Surrogate-model predictions for materials that may not exist (not simulated directly).

melt-quenched amorphous ZrScON (26.1 at.% Zr, 12.8 at.% Sc, 40.3 at.% O and 20.8 at.% N) | ML-r2SCAN+rVV10 (remark: a learned potential made the glass) | dens.: 5.1 g cm⁻³
elemental rhodium (Fm-3m, #225), dilute limit of Y doping | ML-r2SCAN | impurity solution energy relative to its pure element: -1.1 eV
ordered inverse spinel dimagnesium titanate, H interstitial, in the growth environment that most promotes this defect | ML-r2SCAN with HSE06 band edges (remark: further charges may be stable) | E_form (E_F at midgap): 0.5 eV
hafnium nickel stannide (F-43m, #216), substitutional B impurity at the Sn site | ML-r2SCAN with HSE06 band edges (remark: further charges may be stable) | (0/-) defect level above the top of the valence band: 0.0 eV
GePd22Pb6 (Fm-3m) | ML-r2SCAN | elastic shear modulus: 40 GPa
TaC on SiGe(110) | ML-r2SCAN | interfacial energy: 1.2 J m⁻²
gadolinium sesquitelluride (Pnma, #62), (100) slab | ML-r2SCAN+rVV10 | E_surf: 0.6 J m⁻²
BiMgBa2Sb (Cmc21, #36), substitutional Al impurity at the Sb site | ML-HSE06 (remark: further charges may be stable) | (0/-) defect level above the top of the valence band: 0.6 eV